Estimates only: a machine-learned model predicted what each named method would give, and no value below is a calculation or measurement. Some random noise has been added.

With ML-estimated HSE06, the association energy (energy released on pairing, with all species neutral) for 3C-SiC containing Se on the C sublattice and a single Sb atom replacing Si as nearest neighbours is 0.08 eV.
The ML-estimated HSE06 value of the defect-pair binding energy (all species neutral, positive for attraction) for monoclinic ZrO2 containing the Zr monovacancy and substitutional Li on the Zr site as nearest neighbours is -0.18 eV.
If you need the binding energy (drop in energy from two distant neutral defects to one neutral pair) for the Ru-on-Ti substitution and a single Au interstitial on neighbouring sites in TiO2 (I41/amd), ML-estimated HSE06 gives 0.7 eV.
The predicted binding energy (energy released when two neutral defects form a neutral pair) for the nearest-neighbour configuration of the Ni_i defect and Te at a site normally held by P in GaP, using ML-estimated HSE06, is 0.6 eV.
Modelling the nearest-neighbour configuration of the Zr_i defect and P occupying one O site in TiO2 (I41/amd) with ML-estimated HSE06, one finds that the pair binding energy (neutral charge states, negative if unbound) is 2.75 eV.
ML-estimated HSE06 puts the association energy (energy released on pairing, with all species neutral) for the first-neighbour pair formed by the Si vacancy and Li substituting for Zr in zircon, ZrSiO4 at about 4.1 eV.
For the nearest-neighbour configuration of Te occupying one Se site and a single Mn adatom in monolayer WSe2, we find the ML-estimated HSE06 neutral binding energy (referenced to the two isolated neutral defects, positive if pairing is favoured) to be 1.38 eV.
